Estimates, from a fitted model

# ML-estimated band-gap energy [eV]; ML-estimated heat of formation [eV/atom]
Ag8HfSe6 0.80, -0.39
As1 Br1 O7 Pb6 2.72, -1.2
As2 Ca4 O21 S6 5.09, -2.0
Ag1 B2 H1 O5 Sr1 3.67, -2.2
Ga3YS6 2.90, -1.3
Cu1 S3 Sn1 1.21, -0.45
Na0.1Li0.9NdW2O8 4.25, -2.7
S11 Tl4 V2 1.52, -0.49